Estimates, from a fitted model

ML-estimated elastic constant C11 [GPa]:
TlAs4F13 = 25.7
RuMoV = 385
Fe5Dy3S12 = 104
Rb0.8K0.2YF4 = 89
Cl2CsK = 37.9
Fe0.96Ni0.04 = 214
Al2InP3 = 135
Ag4FeGd = 122